# Learned estimates of DFT results for real and hypothetical materials

ML-r²SCAN run on (HfO2)0.583(WO3)0.375(Al2O3)0.042 glass (remark: a learned potential made the glass) finished: ε_s = 13.5
ML-r²SCAN run on Si0.95B0.05O0.89N0.73 glass (remark: a learned potential made the glass) finished: ε_s = 5.73
ML-r²SCAN run on (In2O3)0.19(SiO2)0.345(SnO2)0.31(WO3)0.155 glass (remark: a learned potential made the glass) finished: ε_s = 10.9
ML-r²SCAN run on (SnO2)0.64(ZnO)0.217(P2O5)0.086(Al2O3)0.057 glass (remark: a learned potential made the glass) finished: ε_s = 12.1
ML-r²SCAN run on Ge29Sb10Se61 glass (at.%) (remark: a learned potential made the glass) finished: ε_s = 13.6
ML-r²SCAN run on Si0.53Ti0.22Sr0.17Al0.08O1.07N0.48 glass (remark: a learned potential made the glass) finished: ε_s = 10.6
ML-r²SCAN run on non-crystalline 43.7Al2O3·43ZrO2·8.9HfO2·4.4La2O3 (remark: a learned potential made the glass) finished: ε_s = 14.7
ML-r²SCAN run on (GeO2)0.758(Y2O3)0.242 glass (remark: a learned potential made the glass) finished: ε_s = 11.9
ML-r²SCAN run on (ZrO2)0.5(Ta2O5)0.22(HfO2)0.28 glass (remark: a learned potential made the glass) finished: ε_s = 20.8
ML-r²SCAN run on non-crystalline Si0.58Hf0.3Y0.12O0.93N0.673 (remark: a learned potential made the glass) finished: ε_s = 12.1
ML-r²SCAN run on (Y2O3)0.802(SrO)0.198 glass (remark: a learned potential made the glass) finished: ε_s = 17.3
ML-r²SCAN run on In28Ba10Te62 glass (at.%) (remark: a learned potential made the glass) finished: ε_s = 20.9
ML-r²SCAN run on (GeO2)0.83(WO3)0.17 glass (remark: a learned potential made the glass) finished: ε_s = 6.26
ML-r²SCAN run on (Al2O3)0.653(MgO)0.264(SiO2)0.083 glass (remark: a learned potential made the glass) finished: ε_s = 8.4
ML-r²SCAN run on amorphous Hf62Zr25Ni9Al4 oxide (remark: a learned potential made the glass) finished: ε_s = 19.9
ML-r²SCAN run on Ge5Te35Se60 glass (at.%) (remark: a learned potential made the glass) finished: ε_s = 18.6
ML-r²SCAN run on (SiO2)0.446(Ga2O3)0.153(ZnO)0.28(In2O3)0.121 glass (remark: a learned potential made the glass) finished: ε_s = 9.3
ML-r²SCAN run on Nb7Ge24B10Se59 glass (at.%) (remark: a learned potential made the glass) finished: ε_s = 10.0
ML-r²SCAN run on La0.53Si0.47O1.16N0.39 glass (remark: a learned potential made the glass) finished: ε_s = 17.4
ML-r²SCAN run on Y35Sb26Te19S20 glass (at.%) (remark: a learned potential made the glass) finished: ε_s = 25.1
ML-r²SCAN run on (B2O3)0.55(Al2O3)0.45 glass (remark: a learned potential made the glass) finished: ε_s = 5.53
ML-r²SCAN run on amorphous Si51Ba49 oxide (remark: a learned potential made the glass) finished: ε_s = 10.6
ML-r²SCAN run on (Ga2O3)0.289(SnO2)0.4(In2O3)0.193(ZnO)0.119 glass (remark: a learned potential made the glass) finished: ε_s = 14.0
ML-r²SCAN run on (Al2O3)0.754(SrO)0.246 glass (remark: a learned potential made the glass) finished: ε_s = 9.0
ML-r²SCAN run on (Al2O3)0.299(SiO2)0.468(SrO)0.234 glass (remark: a learned potential made the glass) finished: ε_s = 7.28
ML-r²SCAN run on amorphous Al55Sb42P3 oxide (remark: a learned potential made the glass) finished: ε_s = 11.1
ML-r²SCAN run on In20Ge13Se39S28 glass (at.%) (remark: a learned potential made the glass) finished: ε_s = 12.6
ML-r²SCAN run on (SiO2)0.642(B2O3)0.212(GeO2)0.145 glass (remark: a learned potential made the glass) finished: ε_s = 3.85
ML-r²SCAN run on (SiO2)0.601(La2O3)0.203(Al2O3)0.119(Y2O3)0.077 glass (remark: a learned potential made the glass) finished: ε_s = 11.9
ML-r²SCAN run on (ZrO2)0.688(TeO2)0.237(Ga2O3)0.075 glass (remark: a learned potential made the glass) finished: ε_s = 19.7
ML-r²SCAN run on amorphous Ti71Ni15Ge14 oxide (remark: a learned potential made the glass) finished: ε_s = 22.9
ML-r²SCAN run on amorphous Zn46Ge34Fe16Al4 oxide (remark: a learned potential made the glass) finished: ε_s = 11.1